Machine-learning estimates for real and hypothetical materials:

ML-r2SCAN+rVV10 predicts that MgCd3Hg2Se2S4 [Cmc21] (at 300 K) has a lattice thermal conductivity without isotope scattering of 0.76 W/(m·K).